Learned estimates of DFT results for real and hypothetical materials (not simulated directly):

Q: What does ML-r²SCAN+rVV10 give for Zr–Si–S glass (23 at.% Zr, 29 at.% Si and 48 at.% S) (remark: a learned potential made the glass)?
A: The formation energy relative to the pure elements is -0.84 eV atom⁻¹.

Task: estimate the ML-r²SCAN+rVV10 result for Ge–Si–Se glass (38 at.% Ge, 17 at.% Si and 45 at.% Se) (remark: a learned potential made the glass).
Answer: formation energy relative to the pure elements -0.13 eV atom⁻¹

Q: What does ML-r²SCAN+rVV10 give for ZnZrHfInO<sub>x</sub> glass (Zn:Zr:Hf:In = 41:26:19:14) (remark: a learned potential made the glass)?
A: The formation energy relative to the pure elements is -2.71 eV atom⁻¹.

Task: estimate the ML-r²SCAN+rVV10 result for In–Te glass (24 at.% In and 76 at.% Te) (remark: a learned potential made the glass).
Answer: formation energy relative to the pure elements -0.15 eV atom⁻¹

Q: What does ML-r²SCAN+rVV10 give for Ge–As–Se glass (32 at.% Ge, 26 at.% As and 42 at.% Se) (remark: a learned potential made the glass)?
A: The formation energy relative to the pure elements is -0.07 eV atom⁻¹.

Task: estimate the ML-r²SCAN+rVV10 result for In–Te–Se glass (11 at.% In, 62 at.% Te and 27 at.% Se) (remark: a learned potential made the glass).
Answer: formation energy relative to the pure elements -0.06 eV atom⁻¹

Task: estimate the ML-r²SCAN+rVV10 result for Al-Sr-Hf-Zr-O-N glass (cation ratio Al:Sr:Hf:Zr = 33:30:28:9, N/(N+O) = 0.2) (remark: a learned potential made the glass).
Answer: formation energy relative to the pure elements -3.00 eV atom⁻¹

Task: estimate the ML-r²SCAN+rVV10 result for In–Sb–Te glass (17 at.% In, 44 at.% Sb and 39 at.% Te) (remark: a learned potential made the glass).
Answer: formation energy relative to the pure elements -0.05 eV atom⁻¹

Q: What does ML-r²SCAN+rVV10 give for Si:H glass (6 at.% H, 2.243 g/cm3) (remark: a learned potential made the glass)?
A: The formation energy relative to the pure elements is 0.27 eV atom⁻¹.

Q: What does ML-r²SCAN+rVV10 give for SiPMgO<sub>x</sub> glass (Si:P:Mg = 48:36:16) (remark: a learned potential made the glass)?
A: The formation energy relative to the pure elements is -2.74 eV atom⁻¹.

Task: estimate the ML-r²SCAN+rVV10 result for SiTiAlO<sub>x</sub> glass (Si:Ti:Al = 71:22:7) (remark: a learned potential made the glass).
Answer: formation energy relative to the pure elements -3.04 eV atom⁻¹

Q: What does ML-r2SCAN meta-GGA give for amorphous Nb69P22Si9 (remark: a learned potential made the glass)?
A: The formation energy relative to the pure elements is -0.52 eV atom⁻¹.